La6BiSb2Se3 in C2/m by ML-r²SCAN+rVV10 -> Im ε<sub>inter</sub> at ħω = 0.75 eV 3.00
Ag3(AsO4)2 in P-6 by ML-r²SCAN -> Fermi-level density of states 0.205 per eV per atom
Al<sub>2</sub>AuFeCr in Cmcm, No. 63 by ML-r²SCAN -> total magnetic moment per atom 0.000 μ_B/atom
Tl<sub>2</sub>Zn<sub>2</sub>Ba<sub>2</sub>O in P6<sub>3</sub>/mmc, No. 194 by ML-r²SCAN+rVV10 -> cohesive energy (E<sub>coh</sub>) 3.09 eV per atom
amorphous Al56H44 at 2.555 g/cm³ by ML-r²SCAN+rVV10 (remark: a learned potential made the glass; the potential biases the coordination) -> mean number of nearest neighbours 5.2
Pd<sub>2</sub>Sn<sub>4</sub>GaAlTa<sub>2</sub> in P2<sub>1</sub>/m, No. 11 by ML-r²SCAN -> density of states at the Fermi energy including spin-orbit interaction 0.335 per eV per atom
InAu<sub>6</sub>Ag<sub>2</sub> in C2/m, No. 12 by ML-r²SCAN -> density of states at the Fermi energy including spin-orbit interaction 0.273 per eV per atom
Ca<sub>2</sub>SrS<sub>3</sub> in P-3m1, No. 164 by ML-r²SCAN -> vibrational Helmholtz free energy at 200 K 16.6 meV per atom
FeP<sub>2</sub> in Pnnm, No. 58 by ML-r²SCAN+SOC -> spin-splitting energy ΔE (VB) 0.00 meV
RhTa<sub>2</sub>Nb<sub>3</sub> in Cmmm, No. 65 by ML-r²SCAN -> VLT (10 nm film) 16.2 %
Mg<sub>8</sub>Ca<sub>7</sub>SrSe<sub>2</sub>S<sub>14</sub> in P2<sub>1</sub>/c, No. 14 by ML-r²SCAN -> mean sound velocity v<sub>m</sub> 4.31 km/s
NpLi<sub>3</sub>O<sub>4</sub> in Fmmm, No. 69 by ML-r²SCAN+U -> predicted direct gap E<sub>g</sub>^dir 1.67 eV
PtY<sub>2</sub>Se<sub>4</sub> in Pbam, No. 55 by ML-DD-r²SCANH with spin-orbit coupling -> energy by which the lowest direct gap exceeds the band gap with the DD-r2SCANH functional 0.108 eV
CaGa<sub>2</sub>As<sub>2</sub>(20-25) (R-3m) grown on Cs<sub>2</sub>ZrCl<sub>6</sub>(111) (Fm-3m) by ML-r²SCAN+rVV10 with HSE06 band edges -> CBO (CaGa<sub>2</sub>As<sub>2</sub> relative to Cs<sub>2</sub>ZrCl<sub>6</sub>) 0.24 eV
Cu<sub>4</sub>Rh<sub>2</sub>Sr in I4/mmm, No. 139 by ML-r²SCAN -> smallest principal value of unscreened ħω_p 3.75 eV
Sr2Al7Au in P-4m2 by ML-r²SCAN -> CIELAB lightness 81.9